Q: What does ML-r2SCAN give for GdB<sub>6</sub> deposited on AlGaAs<sub>2</sub>(110)?
A: The interfacial energy σ is 1.01 J/m^2.

Q: What does ML-r2SCAN give for IrGa on diamond(110)?
A: The interfacial energy σ is 3.70 J/m^2.